Properties predicted by machine learning for materials that may not exist:

When a (0 0 1)-oriented orthorhombic Nd$_2$Se$_3$ surface (Pnma) (from the bulk band edges) is calculated with ML-HSE06 hybrid DFT (remark: 4f levels left out), the conduction band minimum below the vacuum level is 4.0 eV.